Surrogate-model predictions for materials that may not exist (not simulated directly):

When a neutral S vacancy in Mg3LaAsS3 [I-43m] (S-rich) is calculated with ML-r2SCAN+rVV10, the defect formation energy is 4.76 eV.

We ran ML-r2SCAN+rVV10 on a neutral Nb monovacancy (V_Nb) in monoclinic Br₂NbO [No. 5] (Nb-rich conditions) and found that its defect formation energy is 5.64 eV.

When a neutral Cu monovacancy (V_Cu) in hexagonal BiCu₆O₁₉S₄ [No. 185] (Cu-rich conditions) is calculated with ML-r2SCAN+rVV10, the defect formation energy is 2.07 eV.

We ran ML-r2SCAN meta-GGA on a neutral Nb vacancy in Ba5Nb4O15 [P-3m1] (Nb-rich) and found that its defect formation energy is 12.71 eV.

We ran ML-r2SCAN meta-GGA on a neutral Ag monovacancy (V_Ag) in orthorhombic AgIr₂Sc₆ [No. 71] (Ag-rich conditions) and found that its defect formation energy is 1.45 eV.

We ran ML-r2SCAN meta-GGA on a neutral Si monovacancy (V_Si) in hexagonal CoRhSi [No. 189] (Si-rich conditions) and found that its defect formation energy is 2.84 eV.

We ran ML-r2SCAN meta-GGA on a neutral Sr monovacancy (V_Sr) in rhombohedral Ga₃O₉ScSr₃ [No. 148] (Sr-rich conditions) and found that its defect formation energy is 9.69 eV.

When a neutral S monovacancy (V_S) in cubic Al₄GeS₄ [No. 205] (S-rich conditions) is calculated with ML-r2SCAN meta-GGA, the defect formation energy is 3.82 eV.